Estimated by a model fitted to DFT

P-4m2 InGaP2(001) [zincblende (100)] on Pm-3m BaSnO3(100) was studied in estimated r2SCAN+rVV10, where its work of separation equals 1.57 J/m².
P3̄m1 Ge₂As₂Te₅(0001)/F4̄3m BeS(110) was studied in estimated r2SCAN+rVV10, where its work of separation equals 0.27 J/m².
Within estimated r2SCAN+rVV10, Pnma LaLuO₃(100)/P4̄3m Cu₃NbSe₄(110) is found to have a work of separation of 1.03 J/m².
Within estimated r2SCAN+rVV10, Fm3̄m PtIn₂(111)/Pbam Ru₅Si₃(110) is found to have a work of separation of 2.63 J/m².
P6₃mc Ru₇B₃(0001)/P6₃/mmc Li₃As(0001) was studied in estimated r2SCAN+rVV10 (remark: this method failed a lab check: work of separation), where its work of separation equals 2.41 J/m².
Within estimated r2SCAN+rVV10, Pm3̄m CsBr(100)/I4̄2d CdSiAs₂(101) is found to have a work of separation of 0.35 J/m².
Within estimated r2SCAN+rVV10, Co(0001) bonded to SrO(001) (remark: this method failed a lab check: a work of adhesion's change between two substrates) is found to have a work of separation of 1.03 J/m².
Pm-3m TbMg(110) on P212121 GeF2(100) was studied in estimated r2SCAN+rVV10 (remark: this method failed a lab check: work of separation), where its work of separation equals 2.5 J/m².
P4/mmm NbRu(101)/P6₃mc MgTe(101̄0) was studied in estimated r2SCAN+rVV10 (remark: this method failed a lab check: work of separation), where its work of separation equals 1.55 J/m².
I4̄2m Zr₃GeO₈(001)/I4₁/a BaWO₄(001) was studied in estimated r2SCAN+rVV10, where its work of separation equals 0.88 J/m².
Within estimated r2SCAN+rVV10, P6₃/mmc Ta₂AlC(0001)/Fm3̄m PtIn₂(110) is found to have a work of separation of 3.64 J/m².
Within estimated r2SCAN+rVV10, I4₁md NbP(001)/P6₃/mmc Mo₂GaC(101̄2) is found to have a work of separation of 4.22 J/m².
I4̄2d CdGeAs₂(110)/R3̄m LiCoO₂(101̄4) was studied in estimated r2SCAN+rVV10, where its work of separation equals 0.88 J/m².
P6̄m2 MoC(101̄0)/P4̄m2 AlInP₂(001) [zincblende (100)] was studied in estimated r2SCAN+rVV10 (remark: this method failed a lab check: work of separation), where its work of separation equals 1.5 J/m².
Pm3̄m LaMg(110)/P6₃/mmc LiO(112̄0) was studied in estimated r2SCAN+rVV10 (remark: this method failed a lab check: work of separation), where its work of separation equals 6.17 J/m².
Within estimated r2SCAN+rVV10, Pnma TiB(210) on P63/mmc WS2(0001) (remark: this method failed a lab check: work of separation) is found to have a work of separation of 0.75 J/m².
Pm3̄m AuZn(110)/P4₂/mnm ZnF₂(110) was studied in estimated r2SCAN+rVV10 (remark: this method failed a lab check: work of separation), where its work of separation equals 0.62 J/m².
Within estimated r2SCAN+rVV10, P4̄m2 AlInP₂(112) [zincblende (110)]/Cmc2₁ BaMgF₄(010) is found to have a work of separation of 0.86 J/m².
Within estimated r2SCAN+rVV10, Fm3̄m InTe(110)/F4̄3m GaN(110) (remark: this method failed a lab check: work of separation) is found to have a work of separation of 1.21 J/m².
P4₂/mnm CrO₂(100)/R3m NiS(112̄0) was studied in estimated r2SCAN+rVV10, where its work of separation equals 0.84 J/m².
Within estimated r2SCAN+rVV10, Fd3̄m SrPd₂(100)/I4₁md NbP(001) is found to have a work of separation of 2.95 J/m².
Within estimated r2SCAN+rVV10, P6₃/mcm Zr₅Al₃C(101̄0)/Fm3̄m VN(100) is found to have a work of separation of 2.91 J/m².
Within estimated r2SCAN+rVV10, Fm-3m PtIn2(111) on Fm-3m NiSi2(110) is found to have a work of separation of 1.43 J/m².
Im-3m Mo(110) on I-4 Zr3Te(110) was studied in estimated r2SCAN+rVV10, where its work of separation equals 4.16 J/m².
Within estimated r2SCAN+rVV10, Cmcm Pd₃S(001)/Fm3̄m SrO(100) (remark: this method failed a lab check: work of separation) is found to have a work of separation of 1.4 J/m².
I41/amd Sn(100) on P63/mmc Co(10-10) was studied in estimated r2SCAN+rVV10, where its work of separation equals 2.74 J/m².
Fm3̄m LaTe(100)/I4̄2d ZnSnSb₂(100) was studied in estimated r2SCAN+rVV10 (remark: this method failed a lab check: work of separation), where its work of separation equals 0.79 J/m².
Pm3̄m YPd₃(111)/P4/nmm BaZrN₂(001) was studied in estimated r2SCAN+rVV10 (remark: this method failed a lab check: work of separation), where its work of separation equals 1.15 J/m².
Within estimated r2SCAN+rVV10, R3̄m PtCoO₂(011̄2)/Pm3̄m TbZn(100) is found to have a work of separation of 3.98 J/m².
Pnnm CrB₄(001)/P3̄m1 Ta₂C(0001) was studied in estimated r2SCAN+rVV10, where its work of separation equals 5.44 J/m².
P6/mmm YGa₂(112̄0)/Fm3̄m PbS(110) was studied in estimated r2SCAN+rVV10 (remark: this method failed a lab check: work of separation), where its work of separation equals 1.15 J/m².
Within estimated r2SCAN+rVV10, P6/mmm HfB₂(112̄0)/Fm3̄m Ni(100) is found to have a work of separation of 4.24 J/m².